# Estimates from a network trained on simulations for known or invented materials (not calculations)

When SrBaSnAs2 [I4mm] is calculated with ML-r2SCAN meta-GGA, the plasma frequency ω_p is 1.94 eV. We ran ML-r2SCAN meta-GGA on Sc₄Ni₃Cu₁₆ [P4/mmm] and found that its plasma frequency ω_p is 3.77 eV. We ran ML-r2SCAN meta-GGA on SrYCo₄P₄ [P4/mmm] and found that its plasma frequency ω_p is 3.87 eV. When La₄Nb₃Al₆VAg₂ [P4/mmm] is calculated with ML-r2SCAN meta-GGA, the plasma frequency ω_p is 2.62 eV. When Fe₂PdAg [I4/mmm] is calculated with ML-r2SCAN meta-GGA, the plasma frequency ω_p is 6.41 eV. When Sc₆CoSb₂ [P6̄m2] is calculated with an ML model of the bands' velocities (r2SCAN, with PBEsol's spin-orbit correction), the ħω_p (r²SCAN) is 1.87 eV. We ran ML-r2SCAN meta-GGA on NbCo₂Zn [Fm3̄m] and found that its plasma frequency ω_p is 3.73 eV. We ran ML-r2SCAN meta-GGA on Ti₂Si₉Ge₃W₄ [C2] and found that its plasma frequency ω_p is 2.71 eV.